K12BaCa7Cl28 (Cmc21) by ML-r2SCAN meta-GGA => shear modulus 9.8 GPa